Estimated by a model fitted to DFT

Q: What does surrogate r2SCAN+rVV10 give for TiRe (110)/ScS (100)?
A: The work of separation is 2.54 J/m².

Task: estimate the surrogate r2SCAN+rVV10 result for HoS (100)/HfTe₅ (010).
Answer: work of separation 0.71 J/m²

Q: What does surrogate r2SCAN+rVV10 give for TaO₂ (100)/K₂SO₄ (100) (remark: this method failed a lab check: work of separation)?
A: The work of separation is 0.62 J/m².

Task: estimate the surrogate r2SCAN+rVV10 result for R-3m HgIn(01-12) on Pm-3m HoTl(100).
Answer: work of separation 2.15 J/m²

Task: estimate the surrogate r2SCAN+rVV10 result for Nb₂Se (001)/MnF₂ (100) (remark: this method failed a lab check: work of separation).
Answer: work of separation 0.88 J/m²

Task: estimate the surrogate r2SCAN+rVV10 result for Ti₅Al₂C₃ (0001)/TaSi₂ (0001).
Answer: work of separation 4.65 J/m²

Task: estimate the surrogate r2SCAN+rVV10 result for Ni (100)/Sr₃SiO (010) (remark: this method failed a lab check: work of separation).
Answer: work of separation 1.53 J/m²

Q: What does surrogate r2SCAN+rVV10 give for a film of Ag (001) on Si₂N₂O (010) (sinoite type) (remark: this method failed its lab check)?
A: The work of separation is 1.21 J/m².

Q: What does surrogate r2SCAN+rVV10 give for CuAl (001)/Ti₃Al (0001)?
A: The work of separation is 3.42 J/m².

Task: estimate the surrogate r2SCAN+rVV10 result for Pt(111) on SrF2(111) (fluorite structure) (remark: this method failed a lab check: a work of adhesion's change between two substrates).
Answer: work of separation 0.58 J/m²

Task: estimate the surrogate r2SCAN+rVV10 result for a film of Sr (001) on VSi-terminated V₃Si (001) (A15 type) (remark: this method has passed no lab check, and failed one on pairs that react).
Answer: work of separation 1.95 J/m²

Q: What does surrogate r2SCAN+rVV10 give for P-3m1 Ta2C(0001) on P3221 SiO2(10-10) (remark: this method failed a lab check: work of separation)?
A: The work of separation is 3.49 J/m².